Neural-network predictions for materials that may not exist.

According to ML-r2SCAN+rVV10 with HSE06 band edges, the monoclinic ScNbO₄(110)/tetragonal BaO₂(001) heterojunction has a VBO (film − the substrate) of -1.6 eV.